Estimates from a network trained on simulations for known or invented materials (not calculations):

* FeCl₃(001) slab in Cmcm, No. 63: ML-r2SCAN+U surface energy 0.03 J/m2
* Sr2ZrTiSi2O10 in P-1, (110) surface: ML-DFT-r2SCAN surface energy 0.88 J/m2
* TlZn₄P₃(102) slab in P4/mmm, No. 123: ML-r2SCAN+rVV10 surface energy 0.54 J/m2
* Ag3BiSe3 in P213, (110) surface: ML-r2SCAN+rVV10 surface energy 0.46 J/m2
* Mn2NiPdSb2 in R3m, (10-17) surface: ML-DFT-r2SCAN surface energy 1.17 J/m2
* CoPd2Sn3Te3 in Pca21, (010) surface: ML-DFT-r2SCAN surface energy 0.51 J/m2
* YZrRe₃Os(112̄2) slab in P6₃mc, No. 186: ML-DFT-r2SCAN surface energy 2.70 J/m2
* BaGeN₂(110) slab in I4̄2d, No. 122: ML-DFT-r2SCAN surface energy 0.95 J/m2
* CoNi₃H₆(100) slab in P1, No. 1: ML-DFT-r2SCAN surface energy 0.66 J/m2
* Tl₂PbHfSe₄(110) slab in C2/c, No. 15: ML-DFT-r2SCAN surface energy 0.25 J/m2
* Ba₃MoO₆(123̄2) slab in R3̄, No. 148: ML-DFT-r2SCAN surface energy 0.62 J/m2
* CrTe(112̄0) slab in P6₃/m, No. 176: ML-DFT (LDA) surface energy 0.37 J/m2
* ThPbS in P4/nmm, (001) surface: ML-r2SCAN+rVV10 surface energy 0.79 J/m2
* Na₃BiCl₆(0001) slab in P3̄1c, No. 163: ML-r2SCAN+rVV10 surface energy 0.18 J/m2
* Ba₃BO₄(311̄) slab in C2/m, No. 12: ML-DFT-r2SCAN surface energy 0.40 J/m2
* BaMg2(CO3)2F2 in Cmcm, (100) surface: ML-DFT-r2SCAN surface energy 0.66 J/m2
* YZr₂Sb(100) slab in P4₂/mmc, No. 131: ML-r2SCAN+rVV10 surface energy 1.42 J/m2
* Ga₄P₃As(211) slab in I4̄2m, No. 121: ML-r2SCAN+rVV10 surface energy 1.17 J/m2
* Al2GeN in P63/mmc, (20-21) surface: ML-DFT-PBEsol surface energy 1.15 J/m2
* CaAgGe2 in P21/m, (001) surface: ML-DFT-r2SCAN surface energy 0.78 J/m2
* NdNb₆GeIr₁₀Rh₃(001) slab in P4, No. 75: ML-DFT-r2SCAN surface energy 1.61 J/m2
* Ag2CaGeSe4 in I-4, (110) surface: ML-DFT-r2SCAN surface energy 0.38 J/m2
* Gd2UHfO8 in R-3m, (10-14) surface: ML-DFT-r2SCAN surface energy 0.91 J/m2
* Be₅Al₄In₆C₈N₁₂(101̄7) slab in R3m, No. 160: ML-DFT-r2SCAN surface energy 1.24 J/m2